Calculated results with some random noise added

approximate HSE06 hybrid DFT predicts that a chlorine–phosphorus defect pair (Cl_Te–P_Te) in zinc-blende CdTe (F-43m, cubic) (remark: the host may rearrange around Cl_Te–P_Te(+2)) has an Ec − ε(2+/0) of 1.49 eV.
approximate HSE06 hybrid DFT predicts that La on Zr's site next to Mg on Zr's site in monoclinic ZrO2 (P21/c) (remark: the host may rearrange around La_Zr–Mg_Zr(-1)) has an Ec − ε(-/3-) of 3.23 eV.
approximate HSE06 hybrid DFT predicts that a nitrogen–vacancy defect pair (N_S–V_S) in molybdenite (MoS2) (P63/mmc, hexagonal) (remark: N_S–v_S(-2) has its parts in two layers; at or just beyond a band edge in HSE06) has an Ec − ε(-/2-) of -0.32 eV.
approximate HSE06 hybrid DFT predicts that copper at an interstitial site in alpha-quartz SiO2 (remark: the host may rearrange around Cu_i(-1)) has an Ec − ε(+/-) of 2.35 eV.